Ni9Se in Cm, No. 8; ML-r2SCAN+rVV10; estimated band gap 0.0 eV
Na0.5K0.5NbO3/KNb0.5Ta0.5O3 heterojunction, coherently strained to (001)-oriented Ba0.5Pb0.5Zr0.5Ge0.5O3; an ML model of a dielectric-dependent hybrid+SOC (remark: this method failed a lab check); valence band offset (K0.5Na0.5NbO3 relative to KTa0.5Nb0.5O3) 0.1 eV
AuSbO4 in C2/c, No. 15, Vac_O; ML-DD-RSH-CAM (remark: further charges may be stable); (+/0) donor level above the valence band 1.9 eV
Ba2NbN3 in C2/c, No. 15; ML-r2SCAN; orientation-averaged linear expansion coefficient α(300 K) 11 ×10⁻⁶ K⁻¹